## intermetallic Y5Rh5Ga (C2/m)
ML-DFT-r2SCAN results
predicted band gap: 0.00 eV